Estimates, from a fitted model

# ML-estimated phonon thermal conductivity [W/(m K)]; ML-estimated bulk modulus [GPa]; ML-estimated heat of formation [eV/atom]; ML-estimated melting point [kelvins]
Al₄Se₃ = 3.04 45.2 -0.70 1204
BaMg₂Ga = 1.78 31.2 -0.29 922
SiGeTe₃ = 1.16 28.2 -0.16 774
Pd₀.₉₉₅Rh₀.₀₀₅As₂ = 12.3 145 -0.38 1174
CuGa0.54Y0.46Te2 = 1.41 43.3 -0.66 1189
Ca₅Zn₂Sb₆ [Pnma, No. 62] = 1.24 45.1 -0.82 1352
ZrP2Au2 = 3.17 123 -0.58 1434
CaCd₂Sb₁.₉₄As₀.₀₆ = 1.07 45.0 -0.51 1133
Li₁.₉₆Rb₀.₀₄EuGeS₄ = 1.79 43.3 -1.46 1290
Ba₆Fe₂₅Se₂₇ = 1.28 41.6 -0.76 1325
La₀.₈₉Fe₃.₈₅Os₀.₁₅Sb₁₂.₀₂ [Im3̄, No. 204] = 1.46 92 -0.22 1216
Sr₅Sb₆B₂ = 1.14 36.2 -0.71 1250
CuSSe = 2.92 84 -0.17 909
Ag0.01Bi1.7Lu0.3Te2S = 0.78 40.4 -0.42 1019
Sb₆RuRh = 2.42 95 -0.29 1173
ScAuO = 7.8 127 -2.26 1875
TbPtSb = 2.83 114 -1.28 1971
CuIn0.52Al0.48Te2 [I-42d] = 4.24 47.6 -0.40 1127
CdVSe3 = 1.51 47.8 -0.67 1143
Ag₃BS₃ = 0.431 34.9 -0.24 868
Be₂K₃Mg₃P₅Sr = 2.38 40.0 -0.78 1354
Pt₀.₉Rh₀.₁Sb₂ = 4.66 143 -0.51 1382
SmAg2P2 [I4/mmm] = 2.19 84 -0.65 1479
Nb₀.₂₅₅Ta₀.₅₉₅CoSb = 3.16 153 -0.31 1643